Task: estimate the ML-r2SCAN+U result for AcFe₂O₈Pa in No. 4 (remark: without LO-TO splitting).
Answer: highest zone-center phonon 745 cm-1